Estimates, from a fitted model

Columns: ML-estimated second-order elastic constant C11 [GPa]; ML-estimated Debye temperature [K]; ML-estimated thermal conductivity [W/(m K)]; ML-estimated volume per atom [Å³]
TmIO₄: 150, 288, 1.52, 14.13
Ti0.8V0.2: 140, 294, 14.0, 16.77
Al₂Ti₂O₇: 280, 680, 4.48, 11.16
BiCuCdAs₂: 100, 186, 1.67, 23.1
La6WO12 [R-3]: 200, 368, 2.25, 15.78
Hg₂Be₂GeSe₆: 71, 211, 1.03, 22.8
Al₀.₉₂Pt₃.₀₈: 340, 284, 19.3, 14.54
MgSb: 72, 248, 2.90, 27.2
AuV₂: 250, 315, 19.2, 14.74
ErAgRb₂Cl₆: 45, 174, 0.54, 29.2
Ta₂Sr₃BrF₁₅: 79, 278, 0.96, 14.63
Nd₂CF₂: 180, 342, 2.87, 16.87
Ba₃CaO₄: 130, 322, 1.58, 19.39
Pb₂KI₅: 24, 105, 0.363, 39.9
N5ZrB2: 240, 557, 10.8, 11.51
Mg₀.₉₅Ni₀.₀₅: 65, 391, 66, 22.4
IrEu₂SO₈: 200, 342, 4.17, 12.62
Cu₀.₉₉Au₀.₀₁: 170, 339, 370, 11.82
NbAuV: 280, 291, 21.1, 16.09
Yb₃CsAs₂F₁₆: 65, 248, 1.38, 15.82
Ni2Sn: 220, 309, 29.7, 13.53
TlCaF3: 90, 263, 1.38, 17.35
K3RbGd3Cd3F19: 80, 271, 1.37, 15.74
Al₃Sc₂As₅: 110, 315, 6.8, 22.2
Fe₂.₉₂₅Mn₀.₀₁₂₁Ca₀.₀₆₈₉Mg₀.₀₆₉Al₁.₉Si₃O₁₂: 300, 712, 4.32, 9.58
Ag₀.₉₇Au₀.₀₃: 130, 224, 361, 17.07
Mo3Sb6.19Te0.81: 180, 282, 3.63, 22.3
Ti₀.₅Mo₀.₅: 260, 348, 36.6, 16.05
Hf₂CsF₉: 70, 212, 1.59, 16.78
Ni3Sb7: 150, 259, 34.3, 21.2
TbCu₈.₁Ga₃.₉: 180, 343, 34.4, 13.83
Sr2Ru0.4Fe0.6O4: 200, 425, 2.33, 13.66